## amorphous 52.7In$_2$O$_3$-47.3GeO$_2$ (mol%)
ML-r2SCAN+rVV10 results
remark: a learned potential made the glass
Young's modulus of elasticity: 98 GPa

## Cd$_3$Pb gate on amorphous Al$_2$O$_3$
ML-r²SCAN results
remark: a learned potential made the glass
work of separation W$_{sep}$ without relaxation: 0.40 J/m^2

## amorphous Sb18Ge16S66
ML-r2SCAN+rVV10 results
remark: a learned potential made the glass
Young's modulus of elasticity: 16.3 GPa

## amorphous Ge38Ta18Se44
ML-r²SCAN results
remark: a learned potential made the glass
ε$_s$: 19.2

## GaN(10$\bar{1}$0)–Zr$_2$Pd interface
ML-r²SCAN results
interfacial energy per unit area (γ$_{int}$): -0.59 J/m^2

## 4H-SiC with an amorphous Si$_{0.9}$Tm$_{0.1}$O$_{0.43}$N$_{1.01}$ overlayer
ML-r2SCAN with hybrid band edges results
remark: a learned potential made the glass; this method failed a lab check; 4f levels left out
conduction band offset ΔE$_c$ (positive if lower in 4H-SiC): 1.70 eV

## Ba0.5Pb0.5Zr0.5Sn0.5O3/SrHfO3 on PrScO3(001)
an ML model of a dielectric-dependent hybrid + SOC results
remark: this method failed a lab check
valence band offset ΔE$_v$ (positive if lower in SrHfO$_3$): 0.72 eV

## solid solution of tungsten in palladium at a temperature of 400 K
ML-r²SCAN results
intergranular segregation free energy: -0.18 eV

## monoclinic Ge$_4$SiTe$_6$ (Cc)
ML-r2SCAN+rVV10 results
bulk modulus B$_0$: 18.7 GPa

## hexagonal nickel (Ni) (P6$_3$/mmc), migration of the Ni vacancy, path: the easiest
ML-r2SCAN on a learned potential's paths results
migration barrier: 0.94 eV

## hexagonal Li$_2$Cr$_3$N$_4$ (P$\bar{6}$2m)
ML-r²SCAN results
predicted energy gap: 0.00 eV

## tetragonal Pt$_5$Nd$_4$ (I4/m)
ML-r²SCAN results
plasma frequency ω$_p$: 3.11 eV